non-crystalline Ga$_{15.5}$Sn$_{12.7}$Zn$_{11.5}$O$_{60.2}$ by ML-DFT (r2SCAN) (remark: a learned potential made the glass) => static relative permittivity ε$_r$ 13
non-crystalline zinc-tellurium-selenium (38 at.% Zn, 31 at.% Te and 31 at.% Se) by ML-DFT (r2SCAN) (remark: a learned potential made the glass) => static relative permittivity ε$_r$ 16